Approximate values from a learned model for real and hypothetical materials (not calculations):

According to ML-r2SCAN, Ge₃Li₂O₁₇Zn₁₀ (#14) (remark: without LO-TO splitting) has a highest Γ-point phonon frequency of 769 1/cm.